Formula	Symmetry	Theory	Width of the photon-energy range with hyperbolic dispersion [eV]
HfTi6AsAuN5	Pnma	ML-DFT (r2SCAN)	0.000
Bi6Ga2Se3S	C2/m	ML-r2SCAN+rVV10	0.000